1. Li2ZnO2 (space group P-1): ML-r2SCAN VB1–VB2 splitting 0.018 eV